Calculated results with some random noise added

approximate HSE06 gives Au on Si's site next to interstitial Si in diamond cubic Si in Fd-3m (remark: Au_Si–Si_i(+1) has rearranged away from the named sites) a binding energy (positive if they attract) (Fermi level at the valence band's top) of 3.05 eV.
approximate r2SCAN predicts that La on the Hf site paired with a Hf vacancy in charge state -5 in polar orthorhombic HfO2 (remark: The r2SCAN search in 96 sites also met a path whose top is at only about 2.7 eV) has an energy barrier for diffusion (excluding formation) (within the (0 1 0) plane) of 3.09 eV.